crystal; symmetry; method; smallest eigenvalue of the unscreened plasma frequency tensor [eV]
Ba2Pb4As3F2; I4/mmm; ML-r2SCAN+rVV10; 0.2